1. SrSeO4 (strontium selenate) (Cmcm, orthorhombic): ML-r2SCAN meta-GGA AU 3.1
2. Sc2ZrIn3 (Imma, orthorhombic): ML-r2SCAN meta-GGA AU 0.82
3. La3Ag2 (P4/mbm, tetragonal): ML-r2SCAN meta-GGA AU 1.13
4. C14Sr10O6U (C2/m, monoclinic): ML-r²SCAN+rVV10 AU 1.40
5. V5Cr4Si (Cmmm, orthorhombic): ML-r2SCAN meta-GGA AU 0.34
6. Ba5Ga5Sb4 (P-3m1): ML-r2SCAN meta-GGA AU 0.46
7. Cs2Ba4Te9 (Pmm2, orthorhombic): ML-r²SCAN+rVV10 AU 0.61
8. La2Sc2Si2C (I4/mmm): ML-r2SCAN meta-GGA AU 0.65
9. Ti2InZn3 (R-3m, rhombohedral): ML-r2SCAN meta-GGA AU 0.059
10. Ag2IrGa (P-62m, hexagonal): ML-r2SCAN meta-GGA AU 0.76
11. LiTlI4 (P2_1/c, monoclinic): ML-r²SCAN+rVV10 AU 0.66
12. Dy3GaO6 (Cmc2_1, orthorhombic): ML-r2SCAN meta-GGA AU 0.40